Estimated by a model fitted to DFT

Crystal  System  Method  Result
monoclinic HfO2  La_Hf substitution next to Te at an O site  ML-predicted HSE06  binding energy of the neutral pair 2 eV
diamond cubic Si  nearest-neighbor pair of a Cu interstitial and a Cl atom at an interstitial site  ML-HSE06  complex binding energy with E_F at mid-gap 0.05 eV